Formula, Functional, Remark, Predicted E_Tauc [eV]
"a-Se-Sb (31 at.% Sb, balance Se)", ML-r²SCAN with HSE06's shift, a learned potential made the glass; this method failed a lab check, 1.22
"a-Se-Al-S (19 at.% Al and 6 at.% S, balance Se)", ML-r²SCAN with HSE06's shift, a learned potential made the glass; this method failed a lab check, 1.51
amorphous Sb58In21Se21, ML-r²SCAN with HSE06's shift, a learned potential made the glass; this method failed a lab check, 0.27
amorphous tantalum germanium oxide (Ta₀.₈₈Ge₀.₁₂O₂.₄₄), ML-r²SCAN with HSE06's shift, a learned potential made the glass; this method failed a lab check, 4.73